| crystal | space group | theory | width of the widest forbidden frequency range between phonon bands [cm-1] |
|---|---|---|---|
| K3CeSc2Se6 | C2/m | ML-r²SCAN+rVV10 | 3 |
| Be₃Ge₂O₇ | #4 | ML-r²SCAN+U | 36 |
| gadolinium oxide fluoride | #129 | ML-r²SCAN | 4 |
| SrAl₂P₂ | #166 | ML-r²SCAN | 17 |
| In₂YP₃O₁₂ | #176 | ML-r²SCAN | 284 |
| LiCa₄Sb₃O₁₂ | #229 | ML-r²SCAN | 39 |
| LiCoAs | #129 | ML-r²SCAN | 12 |
| Ti₃Sn | #194 | ML-r²SCAN | 1 |
| NiSe₂O₆F₂ | #147 | ML-r²SCAN+U+rVV10 | 255 |
| double perovskite La₂MgPtO₆ | - | ML-r²SCAN | 51 |
| CoY₄O₈ | #166 | ML-r²SCAN+U | 2 |
| NiSeS | Imma | ML-r²SCAN+rVV10 | 26 |
| MgCo₆Sn₄ | #187 | ML-r²SCAN | 5 |
| CaLaAl₃O₇ | #35 | ML-r²SCAN | 52 |
| RaCa(SO₄)₂ | #148 | ML-r²SCAN | 379 |
| Sr₂FeF₇ | #14 | ML-r²SCAN+U | 19 |